Machine-learning estimates, not calculations

ML-r2SCAN+rVV10 run on HfW₂(100)/palladium(110) finished: work of separation = 5.76 J/m²
ML-r2SCAN+rVV10 run on nickel monoaluminide (111)/Ti₅Si₄(100) finished: work of separation = 4.01 J/m²